monoclinic InGa2As3 (space group #9) was studied in ML-r2SCAN+rVV10, where its lattice vibrational free energy at 1000 K equals -401 meV atom⁻¹.